Calculated results with some random noise added

## α-quartz silicon dioxide (#154), migration of the aluminum interstitial, charge state +3
approximate r2SCAN meta-GGA results
migration barrier along [0 0 1]: 0.55 eV

## 4H-silicon carbide (#186), defect pair of an oxygen interstitial defect and a germanium atom occupying a silicon lattice site
approximate HSE06 hybrid DFT results
(+1/0) donor level above the valence band: 0.3 eV

## 2H-WSe2 (P63/mmc), Nb on W's site next to a vacancy of W
approximate HSE06 hybrid DFT results
(0/−1) acceptor level below the conduction band: 1.19 eV

## magnesia (MgO), migration of the carbon interstitial, charge state +4
approximate r2SCAN meta-GGA results
migration barrier in all three dimensions: 2.59 eV